# Surrogate-model predictions for real and hypothetical materials

We ran ML-GGA-PBEsol on InPd2Er2 (P4/mbm) and found that its enthalpy of formation is -0.91 eV per atom.

We ran ML-r²SCAN on VPd3Se4 (P-43m) and found that its enthalpy of formation is -0.44 eV per atom.

We ran ML-r²SCAN on V2Ni4MnGe (R-3m) and found that its enthalpy of formation is -0.24 eV per atom.

When La6SbAs2P3 (C2/m) is calculated with ML-r2SCAN+rVV10, the enthalpy of formation is -1.77 eV per atom.

When Ga3As2O8 (P21/c) is calculated with ML-r2SCAN+U, the enthalpy of formation is -1.76 eV per atom.

When CeH2CP2O6 (C2/m) is calculated with ML-r2SCAN+U, the enthalpy of formation is -2.19 eV per atom.

When NbFePd2Pt18Se2 (P6/mmm) is calculated with ML-r²SCAN, the enthalpy of formation is -0.17 eV per atom.

We ran ML-r2SCAN+rVV10 on Ag3Ac3Sb4 (I-43d) and found that its enthalpy of formation is -0.89 eV per atom.

When Zn3Ni8 (C2/m) is calculated with ML-r²SCAN, the enthalpy of formation is -0.11 eV per atom.

We ran ML-r2SCAN+rVV10 on In4SbSe3 (I4/mmm) and found that its enthalpy of formation is -0.46 eV per atom.

When Al2CuIr4RbGe (P4/nmm) is calculated with ML-r2SCAN+rVV10, the enthalpy of formation is -0.47 eV per atom.

We ran ML-r²SCAN on ZnZr6N (R-3) and found that its enthalpy of formation is -0.53 eV per atom.

We ran ML-r²SCAN on Ga2Ir2ScAg (C222) and found that its enthalpy of formation is -0.59 eV per atom.

We ran ML-r2SCAN+U on CdNiO2 (C2/m) and found that its enthalpy of formation is -1.20 eV per atom.

When V3Mn21Ti14Y2Si8 (P-3) is calculated with ML-r²SCAN, the enthalpy of formation is -0.38 eV per atom.

When PaRb4SbF14 (C2/c) is calculated with ML-r²SCAN, the enthalpy of formation is -3.29 eV per atom.